Surrogate-model predictions

compound; case; functional; binding energy associated with Be_Si(-1) + La_Hf(-1) → Be_Si–La_Hf(-2) [eV]
zircon-type HfSiO4; nearest-neighbor pair of La in place of one Hf atom and Be in place of one Si atom; estimated HSE06; 0.06